# Properties predicted by machine learning for possibly hypothetical materials

Crystal	Space group	Case	Functional	Remark	Result
β-Al1.25In0.25Ga0.5O3/β-(AlxGa1−x)2O3 (x = 0.125), (001) orientation, at the in-plane lattice constant of β-Ga2O3	-	-	an ML model of a dielectric-dependent hybrid+SOC	this method failed a lab check	barrier height for holes going from β-Al1.25In0.25Ga0.5O3 to β-Al0.25Ga1.75O3 -0.22 eV
Ti3GeO8	Immm, orthorhombic	hydrogen at an interstitial site (H_i)	an ML model of the study of a defect (r²SCAN, against HSE06's band edges)	further charges may be stable	defect formation energy (DFE) with EF at the center of the band gap, under defect-favoring growth conditions -0.31 eV
PrNiGe3	Cmmm	(131) surface	ML-r2SCAN	-	E_surf 1.05 J/m^2
(11-21) InPdLa surface	P-62m, hexagonal	-	ML-RPBE	-	RPBE adsorption energy of H -0.36 eV
monolayer ZrSe2 on 1T-TaSe2	-	-	ML-r²SCAN+rVV10	-	energy per unit area to separate the interface into unrelaxed slabs 0.27 J/m^2
(0 0 1) Pt2As2O7 surface	C2/c, monoclinic	from the bulk band edges	ML-HSE06	-	ionization energy 6.89 eV
Fe2SiO4 (iron orthosilicate)	Pnma, orthorhombic	(1 1 0) surface, from the bulk band edges	ML-r²SCAN+U	-	ionization energy 5.67 eV
TbY3Co6B5Ir3	Cmc2_1, orthorhombic	neutral missing yttrium atom (v_Y), yttrium chemical potential at its upper limit	ML-r2SCAN	-	defect formation energy 3.82 eV
Ac3S4	I-43d, cubic	neutral missing sulfur atom (v_S), sulfur chemical potential at its upper limit	ML-r2SCAN	-	defect formation energy 4.39 eV
SrSiO3 (strontium metasilicate)	R-3, rhombohedral	neutral missing oxygen atom (v_O), oxygen chemical potential at its upper limit	ML-r2SCAN	-	defect formation energy 6.13 eV
a-Al0.55S0.45	-	-	ML-r2SCAN	a learned potential made the glass	ε(0) 9.8
Fe (iron)	I-43m, cubic	isolated W impurity	ML-r2SCAN	-	solution enthalpy referenced to the pure solute element 0.44 eV
Li2SiTe3	Cc	Te vacancy	ML-DD-RSH-CAM	further charges may be stable	trap level Et − Ev (0/-1) 2.26 eV
Ga3ZnBa2	Fmmm, orthorhombic	-	ML-r2SCAN	-	bulk resistivity at room temperature 89 μΩ·cm
amorphous Ta26Sn4Se70	-	-	ML-r²SCAN+rVV10	a learned potential made the glass	energy of formation from the elements -0.74 eV atom⁻¹
GaGeAsS	P-6m2, hexagonal	-	ML-r2SCAN	-	bulk modulus K 26.3 GPa
PaSr2Na3Te6	C2/m, monoclinic	-	ML-r²SCAN+rVV10	-	hole eff. mass 1.67 m₀
NaNbO3/PbTixGe1−xO3 (x = 0.25), (001) orientation, at the in-plane lattice constant of Ba0.5Sr0.5Hf0.75Ti0.25O3	-	-	an ML model of a dielectric-dependent hybrid+SOC	this method failed a lab check	barrier height for electrons going from NaNbO3 to PbTi0.25Ge0.75O3 0.12 eV
(10-11) AuSrGe surface	P6_3/mmc, hexagonal	-	ML-r2SCAN	-	E_surf 0.76 J/m^2
InAsTe3	R3m, rhombohedral	carbon on the arsenic site (C_As)	ML-DD-RSH-CAM	further charges may be stable	trap level Et − Ev (0/-1) 0.06 eV
(1 0 1) Pd5Ga5ZnYBa2 surface	I4/mmm, tetragonal	-	ML-r2SCAN	-	work function 3.25 eV
InxGa1−xAs (x = 0.125)/Al0.75Ga0.25As0.375P0.625, (001) orientation, at the in-plane lattice constant of Si0.96875Ge0.03125	-	-	ML-HSE06+SOC	this method failed a lab check	barrier height for holes going from In0.125Ga0.875As to Al0.75Ga0.25As0.375P0.625 0.87 eV
LaBeSnH	P3m1	-	ML-HSE06	-	estimated band-gap energy 0.67 eV
AlGaAs2(110)–YSb interface	-	-	ML-r2SCAN	-	interface energy 0.40 J/m^2